At the ML-HSE06 level, the point defect Pr_{Cd} in mercury cadmium telluride (HgCd3Te4) (space group P-4m2, no. 115) (remark: further charges may be stable; 4f levels left out) shows a trap level Et − Ev (1+/0) of 1.09 eV.

According to ML-r2SCAN with HSE06 band edges, S on Ge's site in RbKGeS3 (space group C2/m) (remark: further charges may be stable) has a trap level Et − Ev (1+/0) of 0.85 eV.

At the ML-r2SCAN with HSE06 band edges level, the point defect Cl_{O} in gallium aluminum oxide (GaAl7O12) (space group R-3, no. 148) (remark: further charges may be stable) shows a trap level Et − Ev (1+/0) of 6.27 eV.

According to ML-r2SCAN with HSE06 band edges, Si on As's site in LaAs2 (space group Cc) (remark: further charges may be stable) has a trap level Et − Ev (1+/0) of 0.21 eV.

According to ML-HSE06, the point defect Ge_{i} in zinc germanium nitride (space group Pna2_1, no. 33) (remark: further charges may be stable) has a trap level Et − Ev (1+/0) of 2.67 eV.

According to ML-DD-RSH-CAM, the point defect Va_{O} in barium calcium molybdenum oxide (BaCa3Mo4O16) (space group P-4m2, no. 115) (remark: further charges may be stable) has a trap level Et − Ev (1+/0) of 5.35 eV.

At the ML-HSE06 level, the point defect Va_{H} in C6H4N4O3Cd (space group P1, no. 1) (remark: further charges may be stable) shows a trap level Et − Ev (1+/0) of 2.32 eV.

At the ML-r2SCAN with HSE06 band edges level, the point defect S_{O} in beta-zinc oxalate (remark: further charges may be stable) shows a trap level Et − Ev (1+/0) of 1.03 eV.

At the ML-DD-RSH-CAM level, Nb on Zr's site in CaZrV2O8 (space group I-4m2) (remark: further charges may be stable) shows a trap level Et − Ev (1+/0) of 3.70 eV.

According to ML-r2SCAN+rVV10 with HSE06 band edges, the point defect K_{Cs} in cesium thorium arsenide (CsTh2As3) (space group P-6m2, no. 187) (remark: further charges may be stable) has a trap level Et − Ev (1+/0) of 0.05 eV.

According to ML-r2SCAN+rVV10 with HSE06 band edges, the point defect Sc_{Mo} in molybdenum disulfide (space group P6_3/mmc, no. 194) (remark: further charges may be stable) has a trap level Et − Ev (1+/0) of 0.01 eV.

According to ML-HSE06, the point defect Mg_{Al} in scandium aluminum nitride (ScAlN2) (space group Pmc2_1, no. 26) (remark: further charges may be stable) has a trap level Et − Ev (1+/0) of 0.20 eV.

According to ML-HSE06, the point defect As_{Ge} in K2GeSe3 (space group P-1, no. 2) (remark: further charges may be stable) has a trap level Et − Ev (1+/0) of 1.22 eV.

At the ML-r2SCAN with HSE06 band edges level, I on Se's site in Pm8Si4Se3SO16 (space group R-3) (remark: further charges may be stable; 4f levels left out) shows a trap level Et − Ev (1+/0) of 3.42 eV.

According to ML-HSE06, the point defect Sb_{Ge} in germanium disulfide (space group I4_1/acd, no. 142) (remark: further charges may be stable) has a trap level Et − Ev (1+/0) of 1.81 eV.

According to ML-DD-RSH-CAM, the point defect Va_{S} in MgSb2S4 (space group Fd-3m, no. 227) (remark: further charges may be stable) has a trap level Et − Ev (1+/0) of 1.25 eV.